{"formula": "FrIrF5", "sg": "C2/c", "xc": "ML-r²SCAN and HSE06", "optical dielectric constant": 2.39}
{"formula": "TiCs₂", "sg": "P6₃/mmc", "case": "(Cs_Ti + Ti_Cs) defect complex, charge: 0", "xc": "ML-r2SCAN meta-GGA", "energy required to interchange two atoms on nearby lattice sites [eV]": 1.97}
{"formula": "Pb₂In₃PaTe₆", "sg": "C2/m", "xc": "ML-r²SCAN+rVV10", "predicted band-gap energy [eV]": 0.50}
{"formula": "Pb(100) contact to monolayer Sb₂Te₃", "xc": "ML-r²SCAN+rVV10 with HSE06 band edges", "remark": "this method failed a lab check", "n-type Schottky barrier height [eV]": -0.22}
{"formula": "a-SiO₂/(Tb,B)Ox/a-HfO₂ (Tb:B = 75:25 in the interlayer)", "xc": "ML-r2SCAN meta-GGA", "remark": "a learned potential made the glass; this method failed a lab check; the HfO2 is largely crystalline", "Vth shift [V]": -0.330}
{"formula": "non-crystalline Ni-Ca (26 at.% Ca, balance Ni)", "xc": "ML-r2SCAN meta-GGA", "remark": "a learned potential made the glass; the modulus is about 15% above a fully relaxed glass's", "elastic modulus (E) [GPa]": 66}
{"formula": "Pd(001)/Ti₂N(101) (anti-rutile type) interface", "xc": "ML-r²SCAN+rVV10", "remark": "this method failed a lab check", "interfacial work of separation [J m⁻²]": 4.18}
{"formula": "YSi on Ge(110)", "xc": "ML-r²SCAN with HSE06 band edges", "remark": "this method failed a lab check", "n-type Schottky barrier height [eV]": 0.56}
{"formula": "GaAl₂VO₆", "sg": "R3", "xc": "ML-r²SCAN+U", "remark": "without LO-TO splitting", "highest Γ-point phonon frequency [cm-1]": 736}
{"formula": "chalcopyrite-type CuPN₂(100) contacted by AlB2-type ThNi₂(0001)", "xc": "ML-r²SCAN+rVV10 with HSE06 band edges", "remark": "this method failed a lab check", "n-type Schottky barrier height [eV]": 2.18}
{"formula": "Ti4Mn4Ir7Rh", "sg": "P4/mmm", "xc": "ML-r2SCAN meta-GGA", "ωp [eV]": 3.20}
{"formula": "Rb₄GeS₄", "sg": "P4₁2₁2", "xc": "ML-r2SCAN meta-GGA", "r2SCAN electronic dielectric constant": 3.30}
{"formula": "CuFeSeS", "sg": "I212121", "xc": "ML-HSE06 hybrid DFT", "optical dielectric constant": 10.6}
{"formula": "TaB contact to β-Ga₂O₃(2̄01)", "xc": "ML-r²SCAN with HSE06 band edges", "remark": "this method failed a lab check", "n-type Schottky barrier height [eV]": -0.11}
{"formula": "Sc₅Ga₃(114)", "sg": "I4/mcm", "xc": "ML-r²SCAN+rVV10", "electron work function [eV]": 3.69}
{"formula": "Li₂BaFeAlAs₂N", "sg": "Pmmn", "xc": "ML-r2SCAN meta-GGA", "bulk modulus B0 [GPa]": 63}
{"formula": "SrHfO₃/SrSnO₃ interface grown on PrScO₃(001)", "xc": "an ML model of a dielectric-dependent hybrid+SOC", "remark": "this method failed a lab check", "hole barrier from SrHfO₃ into SrSnO₃ [eV]": 0.16}
{"formula": "Ba₂OS(111)", "sg": "P4/nmm", "case": "from the bulk band edges", "xc": "ML-HSE06 hybrid DFT", "E_vac − E_VBM [eV]": 4.38}
{"formula": "SrAlTaO₅(110)", "sg": "C2/c", "xc": "ML-r2SCAN meta-GGA", "E_vac − E_VBM [eV]": 6.20}
{"formula": "La₂HfN₂S₂(116)", "sg": "I4₁/acd", "xc": "ML-r2SCAN meta-GGA", "E_vac − E_VBM [eV]": 4.30}
{"formula": "LaYO₃/Ba₀.₅Pb₀.₅HfO₃ interface grown on PrScO₃(001)", "xc": "an ML model of a dielectric-dependent hybrid+SOC", "remark": "this method failed a lab check", "hole barrier from LaYO₃ into Ba₀.₅Pb₀.₅HfO₃ [eV]": -0.40}
{"formula": "Mo(110) on Li2CO3(001) (zabuyelite structure)", "xc": "ML-r²SCAN+rVV10 with HSE06 band edges", "n-type Schottky barrier height [eV]": 3.33}
{"formula": "ordered Mg₂PI₀.₅Br₀.₅", "sg": "I4̄2m", "xc": "ML-r²SCAN+rVV10", "hole effective mass mp* [m0]": 1.75}
{"formula": "Pb₂CdUS₆", "sg": "P2₁/c", "xc": "ML-r2SCAN meta-GGA", "E_form [eV/atom]": -0.95}
{"formula": "VGe5", "sg": "Immm", "case": "(001) surface", "xc": "ML-r2SCAN meta-GGA", "electron work function [eV]": 4.57}
{"formula": "Mg6Si", "sg": "C2/m", "xc": "ML-r2SCAN meta-GGA", "predicted band-gap energy [eV]": 0.00}
{"formula": "RbAl(NH2)4", "sg": "P4/n", "xc": "ML-r²SCAN and r²SCAN+rVV10", "total (electronic + ionic) dielectric constant": 6.9}
{"formula": "Rb₃CeUCl₉", "sg": "Pnma", "xc": "ML-HSE06 hybrid DFT", "optical dielectric constant": 2.73}
{"formula": "MoB on InAlAs2(001)", "xc": "ML-r²SCAN with HSE06 band edges", "remark": "this method failed a lab check", "n-type Schottky barrier height [eV]": 0.63}
{"formula": "monolayer HfSe2 on Al(100)", "xc": "ML-r²SCAN+rVV10", "ideal work of separation (unrelaxed) [J m⁻²]": 0.38}
{"formula": "BaTa₆Cr₂Ga₁₂Co₆", "sg": "Pm", "xc": "ML-r2SCAN meta-GGA", "ωp [eV]": 1.79}
{"formula": "In3Ge2Pt15", "sg": "P2/m", "xc": "ML-PBEsol+SOC", "resistivity ρ at 300 K [μΩ·cm]": 41.8}